At the ML model of the study of adsorption in HSE06 (starting from r²SCAN's structures) level, the (111) surface of monoclinic Rh-Ag compound Rh$_{2}$Ag$_{9}$ [P2$_{1}$/c, monoclinic] shows a hydrogen adsorption energy calculated with the HSE06 hybrid functional of -0.57 eV.
At the ML-r2SCAN meta-GGA level, a neutral Sn vacancy defect in rhombohedral S$_{3}$Se$_{2}$SnSr$_{4}$ [R-3m, rhombohedral] (Sn-rich conditions) shows an energy of formation of 1.55 eV.
According to ML-r²SCAN+rVV10 with HSE06 band edges, Pb(001) on GeO2(101) (rutile structure) has an n-SBH of 0.57 eV.
At the ML-r2SCAN meta-GGA level, KYbW2O8 [C2/c] shows an electron effective mass m* of 44 m₀.
At the ML-r²SCAN+rVV10 and HSE06 level, monoclinic silver scandium chloride (AgScCl$_{4}$) [C2/m, monoclinic] shows an ε$_{s}$ of 7.7.
At the ML-r²SCAN+rVV10 with HSE06 band edges level, the single-layer hafnium diselenide/Cu$_{3}$Au(111) interface (remark: this method failed a lab check) shows an n-SBH of 0.19 eV.
According to ML-HSE06 with spin–orbit coupling, aluminum arsenide/AlGaAs (43.75% Al) grown on InAs(001) (remark: this method failed a lab check) has a band offset VBM(first layer) − VBM(second layer) of -0.30 eV.
According to ML-HSE06 with spin–orbit coupling, In$_{0.375}$Al$_{0.3125}$Ga$_{0.3125}$P/ZnSSe (18.75% Se) grown on GaAs(001) (remark: this method failed a lab check) has a band offset CBM(second layer) − CBM(first layer) of -0.06 eV.